Estimated by a model fitted to DFT

{"compound": "diamond cubic Si", "space_group": "Fd-3m", "system": "1NN complex of a single C interstitial with Pd substituting for Si", "method": "surrogate HSE06", "fixed-charge binding energy for Pd_Si(0) + C_i(0) → Pd_Si–C_i(0) [eV]": 1.6}